Machine-learning estimates, not calculations

{"compound": "hexagonal boron nitride", "system": "niobium substitutional on boron complexed with antisite nitrogen on the boron sublattice", "method": "ML-estimated HSE06", "remark": "shallow levels aren't counted", "(−1/−2) CTL above the VBM [eV]": 4.99}
{"compound": "wurtzite gallium(III) nitride", "system": "tin substitutional on gallium complexed with a sodium substitutional on gallium", "method": "ML-estimated HSE06", "complex binding energy ((Na(Ga)-Sn(Ga))^{-1} from Na(Ga)^{-2} + Sn(Ga)^{+1}, positive = bound) [eV]": 0.91}
{"compound": "rhombohedral LaAlO3", "space_group": "R-3c", "system": "B on La's site next to a vacancy of Al", "method": "ML-estimated HSE06", "remark": "shallow levels aren't counted", "acceptor ionization energy (0/−1) [eV]": 1.16}
{"compound": "Mo", "space_group": "Im-3m", "system": "I migration by the vacancy mechanism, bcc, on Mo's site, paired with a vacancy of Mo", "method": "ML-r2SCAN", "migration barrier [eV]": 1.72}
{"compound": "HfSiO4", "space_group": "I41/amd", "system": "Mn on Hf's site next to Na on Si's site", "method": "estimated HSE06", "complex binding energy (E_F at the CBM, positive = bound) [eV]": -2.08}
{"compound": "ferroelectric orthorhombic hafnia", "system": "lithium substitutional on hafnium complexed with a carbon substitutional on oxygen", "method": "ML-HSE06", "complex binding energy ((C(O)-Li(Hf))^{-1} from C(O)^{+2} + Li(Hf)^{-3}, positive = bound) [eV]": 2.52}
{"compound": "alpha-stannous oxide", "space_group": "P4/nmm", "system": "niobium substitutional on tin complexed with a boron substitutional on tin", "method": "surrogate HSE06", "complex binding energy ((B(Sn)-Nb(Sn))^{+2} from B(Sn)^{+1} + Nb(Sn)^{+1}, positive = bound) [eV]": 0.01}
{"compound": "sinoite (disilicon dinitride oxide)", "system": "strontium substitutional on silicon complexed with a fluorine substitutional on oxygen", "method": "ML-HSE06", "complex binding energy ((F(O)-Sr(Si))^{+2} from F(O)^{+1} + Sr(Si)^{+1}, positive = bound) [eV]": 1.21}